Crystal & Space group & Theory & Conduction-band effective mass [m_e] \\
\hline
GaBO3 & Pnma & ML-HSE06 with spin-orbit coupling where it matters, over all directions & 0.47 \\
Hf2GeO6 & P21/c & ML-DFT-r2SCAN & 1.36 \\
WMoGa2Al2O12 & P4mm & ML-DFT-r2SCAN & 1.13 \\
SnSr2BaS4 & P1 & ML-r2SCAN+rVV10 & 0.56 \\
Cs3Na6Gd3TiBr22 & R3 & ML-r2SCAN+rVV10 & 24.0 \\
HfTlNa2CsO4 & Ima2 & ML-r2SCAN+rVV10 & 1.20 \\
CoGa2Cl8 & C2/c & ML-r2SCAN+U+rVV10 & 48 \\
Ag2GeTe2O & Cmc2_1 & ML-r2SCAN+rVV10 & 0.159 \\
Rb2KUBr6 & C2/m & ML-r2SCAN+U+rVV10 & 0.74 \\
LiNaO & Fddd & ML-DFT-r2SCAN & 0.46 \\
In5KS6 & P2_1/m & ML-r2SCAN+rVV10 & 0.47 \\
TiSiSnO6 & P4_2nm & ML-r2SCAN+U & 1.58 \\
Sc2CI2 & P-3m1 & ML-r2SCAN+rVV10 & 0.54 \\
K2H21C23N11O9 & P213 & ML-r2SCAN+rVV10 & 21.3 \\
Mo3W13S31 & R3m & ML-r2SCAN+rVV10 & 1.03 \\
CdK4Rb2P2Te & R-3m & ML-r2SCAN+rVV10 & 0.31 \\